Machine-learning estimates, not calculations

crystal, symmetry, system, theory, remark, result
aluminum nitride, -, Lu_Al–Nb_Al pair, surrogate HSE06 hybrid DFT, shallow levels aren't counted, transition level above valence band (+2/+1) 2.92 eV
monoclinic HfO2, P21/c, Br on O's site next to In on Hf's site, ML-HSE06 hybrid DFT, shallow levels aren't counted, transition level above valence band (0/-2) 5.3 eV
cadmium telluride, -, Ni_Cd–P_Te pair, ML-estimated HSE06 hybrid DFT, -, binding energy (positive if they attract) (Ni_Cd(0) + P_Te(+1) → Ni_Cd–P_Te(+1)) 0.19 eV
hexagonal lanthana, -, substitutional C impurity at the O site paired with the vanadium interstitial, ML-estimated HSE06 hybrid DFT, -, binding energy (positive if they attract) (C_O(+1) + vanadium_i(+2) → C_O–vanadium_i(+3)) 1.49 eV
germanium, -, Br_Ge–Te_Ge pair, estimated HSE06 hybrid DFT, shallow levels aren't counted, transition level above valence band (+1/0) 0.64 eV
gallium phosphide, -, In_Ga–N_i pair, surrogate HSE06 hybrid DFT, -, binding energy (positive if they attract) (between neutral defects) 0.07 eV
ordered ferroelectric HZO, -, "Ar diffusing interstitially, neutral", ML-estimated r2SCAN meta-GGA, -, migration barrier 1.52 eV
α-beryllium oxide, -, Cl_O–Sb_Be pair, ML-HSE06 hybrid DFT, shallow levels aren't counted, transition level above valence band (+4/+2) 2.44 eV